{"formula": "antimony pentoxide", "sg": "P-1", "xc": "ML-r²SCAN", "gap to the next-higher conduction band [eV]": 3.1}
{"formula": "Mg2Si3", "sg": "I4/mmm", "xc": "ML-r²SCAN", "magnetization M [μ_B/atom]": 0.00}
{"formula": "Li3Sc(TlO3)2", "sg": "P2_1/c", "xc": "ML-r²SCAN", "hole Fröhlich coupling constant": 3}
{"formula": "MgTa3AlAs4", "sg": "C2/c", "xc": "ML-r²SCAN", "N(EF) [per eV per atom]": 0.19}